Ba4Cu5Ag (space group P21/m), (001) surface
functional: ML-DFT (r2SCAN)
workfunction: 2.31 eV

Ni2Si/InGaP2(001) contact
functional: ML-DFT (r2SCAN)
interface energy: 1.23 J m⁻²

Ba5Pt2O9 (space group P321), Fe on Ba's site
functional: ML-hybrid DFT (HSE06)
remark: further charges may be stable
charge-state transition level (+/0) referenced to the VBM: 0.99 eV

Cd4PoTe3(112) surface (space group I-42m)
functional: ML-r2SCAN+rVV10
ionization energy: 5.35 eV

Hf7Sr2O16 (space group R-3)
functional: ML-hybrid DFT (HSE06)
static dielectric constant κ: 17.4

a-In2O3-SiO2 (molar ratio 52.7:47.3)
functional: ML-r2SCAN+rVV10
remark: a learned potential made the glass
elastic modulus (E): 93 GPa

TaAuCu (space group Cmcm)
functional: ML-DFT (r2SCAN)
predicted VBM–CBM gap: 0.00 eV

W2MoSe4S2 (space group C2/m), Va_S
functional: ML-hybrid DFT (HSE06)
remark: further charges may be stable
charge-state transition level (0/-) referenced to the VBM: 0.88 eV

Ag2SrSiS4 (space group I222), Zn_i, in the growth regime where the defect forms most readily
functional: ML-r2SCAN with HSE06 band edges
remark: further charges may be stable
formation energy with the Fermi level at midgap: 2.96 eV

IrVSi (space group P-6m2)
functional: ML-DFT (r2SCAN)
bulk modulus K: 222 GPa

NbZn3/6H-SiC(0001) contact
functional: ML-r2SCAN with HSE06 band edges
remark: this method failed a lab check
n-type Schottky barrier: 1.00 eV

Pa2Rb2GeSe2Br8 (space group P1)
functional: ML-r2SCAN+rVV10
effective mass of a hole (m*h): 18.7 m_0